Properties predicted by machine learning.

ML-DFT-r2SCAN predicts that La$_2$Mg$_4$CrPd (Amm2, #38) has an E$_f$ of -0.23 eV per atom.
ML-DFT-r2SCAN predicts that Ta$_4$Ti$_3$Nb$_9$Pd$_8$ (P3m1, #156) has an E$_f$ of -0.26 eV per atom.
ML-DFT-r2SCAN predicts that Y$_3$Pt$_8$Zn (R3m, #160) has an E$_f$ of -1.01 eV per atom.
ML-DFT (LDA) predicts that U2Ti9Co4Sn3 (P6/mmm) has an E$_f$ of -0.30 eV per atom.